{"formula": "Ca2(C2O4)Cl2·2H2O", "sg": "C2/m", "case": "S on O's site", "xc": "ML-DD-RSH-CAM", "remark": "further charges may be stable", "(0/+1) defect level above the top of the valence band [eV]": 2.5}
{"formula": "N4SiSnZn2", "sg": "C2/m", "case": "Al_Si center, under the most favorable growth conditions for the defect", "xc": "ML-r2SCAN with HSE06 band edges", "remark": "further charges may be stable", "midgap formation energy [eV]": 0.4}
{"formula": "erbium platinum germanide ErPtGe", "sg": "P63mc", "case": "(10-12) surface", "xc": "an ML model of the study of adsorption in HSE06 (starting from r2SCAN's structures)", "OH adsorption energy (HSE06) [eV]": -1.7}
{"formula": "Ir9OsRh2", "sg": "Cmcm", "case": "(130) surface", "xc": "ML-DFT (r2SCAN)", "work function Φ [eV]": 5.3}